## La6NiPd2O13Cl5 (P-1), (100) surface
ML-r2SCAN+rVV10 results
ionisation energy: 6.3 eV